InSb7(PO4)8 in No. 8 / ML-r²SCAN / Fröhlich coupling constant α for electrons 5.9
SrTi2AlFeO8 in C2 / ML-r²SCAN+U and HSE06 / normal-incidence reflectivity from ε_∞ 0.118